# Output of a DFT surrogate for materials that may not exist

Crystal & Space group & Method & Shear modulus G [GPa] \\
\hline
Ge$_{11}$Si$_{18}$As$_{3}$ & No. 147 & ML-r2SCAN & 32.9 \\
Ca$_{4}$NiCo$_{3}$Si$_{8}$O$_{24}$ & No. 1 & ML-r²SCAN+U & 62 \\